Properties predicted by machine learning (not first-principles results).

ML-r2SCAN run on HoPSe4(101) surface in I41/acd, from the bulk band edges (remark: 4f levels left out) finished: ionization potential = 5.85 eV
ML-r2SCAN run on Ba2Co2OSe2F2 in I4/mmm, (101) surface, from the bulk band edges finished: ionization potential = 3.80 eV
ML-r2SCAN+U run on K2SeTeO6 in P21/c, (102) surface, from the bulk band edges finished: ionization potential = 5.82 eV
ML-HSE06 run on NpPa3N7(010) surface in Cmcm, from the bulk band edges finished: ionization potential = 5.10 eV
ML-HSE06 run on ordered Hf0.5Zr0.5SnO3(11-1) surface in P21/c, from the bulk band edges finished: ionization potential = 5.63 eV
ML-HSE06 run on Cs9Rb6Ti5Cl21F14 in P-1, (110) surface, from the bulk band edges finished: ionization potential = 6.86 eV
ML-r2SCAN run on Cd2MgS3(110) surface in Cmc21, from the bulk band edges finished: ionization potential = 6.57 eV
ML-r2SCAN run on SrMgLa2O5 in P21/c, (10-1) surface, from the bulk band edges finished: ionization potential = 4.62 eV
ML-r2SCAN+rVV10 run on ordered Mg0.8Zn0.2S(02-21) surface in R3m, from the bulk band edges finished: ionization potential = 6.37 eV
ML-r2SCAN+U run on GeTa(PO4)3 in R3c, (02-21) surface, from the bulk band edges finished: ionization potential = 9.61 eV
ML-r2SCAN run on Ta2Te2O11 in C2/c, (010) surface, from the bulk band edges finished: ionization potential = 8.59 eV
ML-r2SCAN+U run on Ga2GeIrO6(111) surface in C2/c, from the bulk band edges finished: ionization potential = 5.28 eV
ML-r2SCAN run on Ga2SiSn3Ge2O12 in P1, (001) surface, from the bulk band edges finished: ionization potential = 5.59 eV
ML-HSE06 run on TaAlZn2N4(120) surface in Pmn21, from the bulk band edges finished: ionization potential = 6.30 eV
ML-HSE06 run on Sc2Ca2O2S3(20-1) surface in C2/m, from the bulk band edges finished: ionization potential = 5.86 eV
ML-r2SCAN run on InKBrF3(001) surface in P-1, from the bulk band edges finished: ionization potential = 7.49 eV
ML-r2SCAN+rVV10 run on Mg2PbSe3(010) surface in Pmc21, from the bulk band edges finished: ionization potential = 5.81 eV
ML-r2SCAN run on Sr2P2O7(11-1) surface in C2/m, from the bulk band edges finished: ionization potential = 6.75 eV
ML-HSE06 run on AlZn2AgS4(101) surface in I-42m, from the bulk band edges finished: ionization potential = 6.68 eV
ML-HSE06 run on GaCrAg2O4(01-11) surface in P-3m1, from the bulk band edges finished: ionization potential = 5.48 eV
ML-r2SCAN run on Fe2CuTlSe2S2(001) surface in Pm, from the bulk band edges finished: ionization potential = 4.89 eV
ML-r2SCAN run on Ti4YLa3BaO15(110) surface in P4/mbm, from the bulk band edges finished: ionization potential = 5.37 eV
ML-r2SCAN+rVV10 run on MnMgTe2(211) surface in I-42d, from the bulk band edges finished: ionization potential = 6.27 eV
ML-r2SCAN run on CdP2 in P21/c, (001) surface, from the bulk band edges finished: ionization potential = 4.60 eV